These calculated values have been blurred a little, so none is exact.

Approximate HSE06 puts the metastable transition level above valence band (+1/0) for F on O's site next to a vacancy of O in Si2N2O (Cmc21) at about 4.6 eV.
Approximate r2SCAN puts the binding energy (positive if they attract) (Al_Sn(0) + Ga_Sn(-1) → Al_Sn–Ga_Sn(-1)) for the Al-Ga pair (Al_Sn–Ga_Sn) in rutile SnO₂ at about 0.44 eV.
Applied to the second variant of the Σ11(332) rhodium grain boundary with carbon in interstice 1, hydrogen in interstice 2, the host atom at the large-volume site replaced by sulfur and the one at the small-volume site by carbon, approximate r2SCAN (Ansatz, on a learned potential's structure, coarse mesh) gives the segregation energy per defect as -0.25 eV.
Method: approximate r2SCAN; property: migration barrier (in all three dimensions); structure: W migration by the interstitial mechanism in CaF2 (Fm-3m, fluorite-type, charge +2) (remark: 4 of the search's elastic bands or relaxations gave no result, which could hide a lower path; r2SCAN's barrier changed by -0.58 eV from the smaller supercell to the larger, so it may not be converged in the cell's size; The program warned of excitonic_instability at the lowest form or on the highest hop, so an electronic state may not be the lowest; At the highest saddle the closed shell isn't the lowest electronic state); value: 3.5 eV.
Checked the approximate r2SCAN migration barrier (in all three dimensions) for Fe migration by the vacancy mechanism in InP (F-43m, zinc-blende, on In's site, paired with a vacancy of In, charge -3, unpaired electrons: 5) and got 1.34 eV.
